These calculated values have been blurred a little, so none is exact.

Approximate r2SCAN+rVV10 with HSE06 band edges electron barrier from the lower sheet into the upper for BN on SnS: 1.7 eV.
The short answer is that the approximate HSE06 with spin–orbit coupling electron barrier from the first layer into the second for an In0.125Al0.625Ga0.25N/gallium nitride heterostructure grown on GaN(10−10) is -0.22 eV.
Question: For the a-ZrO2–crystalline zirconium nitride interface (remark: a learned potential made the glass), what is the unrelaxed work of separation in approximate DFT-r2SCAN? Answer: 3.10 J/m².
Here the partition energy (inside Si0.5Ge0.5 less inside Si) for P substituting for Ge or Si at the Si0.5Ge0.5/Si(110) heterointerface (incorporated dose: 1.19x10^14 at/cm2) (remark: the alloy is an ordered stand-in) is given by approximate DFT-HSE06 as 0.0 eV.
